{"formula": "copper niobium sulfide", "sg": "#215", "case": "(110) slab, from the bulk band edges", "xc": "ML-DFT-HSE06", "ionization energy [eV]": 5.49}
{"formula": "Lu2Mo3O12", "sg": "P-421m", "case": "(001) surface, from the bulk band edges", "xc": "ML-DFT-r2SCAN", "ionization energy [eV]": 9.10}
{"formula": "BiSbO2S", "sg": "#36", "case": "(100) slab, from the bulk band edges", "xc": "ML-DFT-HSE06", "ionization energy [eV]": 5.64}
{"formula": "Mg4PoSe3", "sg": "#164", "case": "(10-11) slab, from the bulk band edges", "xc": "ML-DFT-r2SCAN", "ionization energy [eV]": 4.36}
{"formula": "ZnTa2O6", "sg": "P42/mnm", "case": "(301) surface, from the bulk band edges", "xc": "ML-DFT-HSE06", "ionization energy [eV]": 8.49}
{"formula": "Ba3GeO", "sg": "P21/c", "case": "(102) surface, from the bulk band edges", "xc": "ML-DFT-HSE06", "ionization energy [eV]": 2.11}
{"formula": "Li4HfMg2ZnCdS8", "sg": "#2", "case": "(001) slab, from the bulk band edges", "xc": "ML-DFT-HSE06", "ionization energy [eV]": 5.90}
{"formula": "barium orthostannate", "sg": "#40", "case": "(110) slab, from the bulk band edges", "xc": "ML-r²SCAN+rVV10", "ionization energy [eV]": 5.68}